HgH₅C₆O₂N₂ has an ML-estimated atomic volume of approximately 11.1 Å³ per atom.